Compound & Space group & Theory & Plasma frequency [eV] \\
\hline
YbNiCu$_4$ & F$\bar{4}$3m, #216 & ML-DFT-r2SCAN & 3.8 \\
ScGe$_2$ & P3$_1$21, #152 & ML-DFT-r2SCAN & 3.3 \\
CaPt$_2$In$_2$ & P2$_1$/m, #11 & ML-DFT-r2SCAN & 4.4 \\
Ba$_2$CuIr$_3$Ga$_4$ & Cmmm, #65 & ML-DFT-r2SCAN & 3.4 \\
Pt3Zn & Pmmn & ML-DFT-r2SCAN & 4.3 \\
B2 HoAu & - & ML-DFT-r2SCAN & 5.9 \\
Zn$_8$Pd$_5$Pt$_5$W$_2$ & P4/mmm, #123 & ML-DFT-r2SCAN & 4.3 \\
AgCuGe$_2$Te$_4$ & Fmm2, #42 & ML-r²SCAN+rVV10 & 2.6 \\
Ti5Fe2Co2Pd & Amm2 & ML-DFT-r2SCAN & 3.0 \\
ScNi$_2$Ga & P6$_3$/mmc, #194 & ML-DFT-r2SCAN & 4.9 \\
ZnInSnSe$_4$ & Imma, #74 & ML-r²SCAN+rVV10 & 2.6 \\
Sr$_6$As$_6$Pt$_3$Au & Cmcm, #63 & ML-r²SCAN+rVV10 & 2.6 \\